ML-r²SCAN+rVV10 predicts that monoclinic rubidium strontium niobium sulfide RbSrNbS₄ in P2₁/m has a hole effective mass of 1.46 m₀.

ML-r²SCAN+rVV10 gives triclinic C₁₃H₁₇GeOSe in P1̄ a hole effective mass of 5.9 m₀.

ML-r²SCAN+rVV10 predicts that triclinic C₂₄H₂₀BrNO₃ in P1 has a hole effective mass of 11.7 m₀.

ML-r²SCAN, averaged at 300 K, over all directions gives CaIn2N2 in R-3m an avg. mh* of 0.44 m₀.

ML-r²SCAN+rVV10 gives orthorhombic cesium gadolinium magnesium telluride CsGdMgTe₃ in Cmcm a hole effective mass of 0.72 m₀.

ML-r²SCAN+rVV10 predicts that triclinic VCsH₂Br₈ in P1̄ has a hole effective mass of 2.24 m₀.

ML-r²SCAN+U predicts that tetragonal tantalum vanadium oxide TaVO₄ in I4₁md has a hole effective mass of 4.9 m₀.

ML-r2SCAN predicts that Hg2Hf7O16 in R-3 has a hole effective mass of 3.5 m₀.